Estimates, from a fitted model

Each compound, then its ML-estimated modulus of elasticity [GPa]
GdBi3Pt: 64
Hf4Si2SnC: 207
SrPb2.94Si0.06: 47.1
Hg3Sb1.05Y0.45Bi0.49O0.01: 41.6
Cu2Ba3P3: 74
CuIn9CsAs3P7: 68
cubic Ho3AsO7 (Fm-3m, #225): 197
SeFe2: 79
SnO3: 133
FeH9AuC2: 32.7
cubic Pt2Zr (Fd-3m, #227): 218
Si2CPd: 182
Nb0.8V0.2C0.88: 439
Ti0.5W0.5C: 519
hexagonal Cu9Fe3Gd2P7 (P-6, #174): 151
MoDy3As5: 124
La4Mn6Si5O22: 141
Ta0.513Br0.027Fe0.37Al0.09: 251
Ti0.95Mn0.05C0.97: 452
Fe1.5Ge2.5N0.86: 203
B3Ni: 324
VLaTaNbHfN5: 343
Ta0.54Fe0.37Al0.081Cl0.009: 254
V2CeO7: 65